Approximate values: calculated results with some random noise added.

The table lists the approximate r2SCAN solute-vacancy binding energy (positive = attractive) for migration of the Ru$_\text{Ti}$–v$_\text{Ti}$ pair in hcp Ti as about 0.3 eV.
With approximate r2SCAN, the solute-vacancy binding energy (positive = attractive) for In migration by the vacancy mechanism in Ru (P63/mmc, hcp, on Ru's site, paired with a vacancy of Ru) is about 0.7 eV.
With approximate r2SCAN, the solute-vacancy binding energy (positive = attractive) for migration of the Cu$_\text{Mo}$–v$_\text{Mo}$ pair in Mo is about 0.2 eV.
With the approximate r2SCAN functional, the solute-vacancy binding energy (positive = attractive) for migration of the Re$_\text{Ti}$–v$_\text{Ti}$ pair in hcp Ti works out to 0.34 eV.
We report the approximate r2SCAN solute-vacancy binding energy (positive = attractive) for migration of the Sn$_\text{Al}$–v$_\text{Al}$ pair in Al as 0.36 eV.
Checked the approximate r2SCAN solute-vacancy binding energy (positive = attractive) for migration of the Mo$_\text{Ru}$–v$_\text{Ru}$ pair in Ru and got about 0.04 eV.
The approximate r2SCAN number for the solute-vacancy binding energy (positive = attractive) of Nb migration by the vacancy mechanism in Ta (Im-3m, bcc, on Ta's site, paired with a vacancy of Ta) is -0.02 eV.
Approximate r2SCAN solute-vacancy binding energy (positive = attractive) for Si migration by the vacancy mechanism in Nb (Im-3m, bcc, on Nb's site, paired with a vacancy of Nb): about 0.61 eV.
The value we adopt for the approximate r2SCAN solute-vacancy binding energy (positive = attractive) of migration of the Zr$_\text{Cu}$–v$_\text{Cu}$ pair in Cu is 0.3 eV.
